Machine-learning estimates, not calculations

* baddeleyite-type hafnium(IV) oxide, defect pair of a Li interstitial and a Na interstitial: ML-predicted HSE complex binding energy (positive = bound) for Fermi level at the host's own trapped hole's level -0.07 eV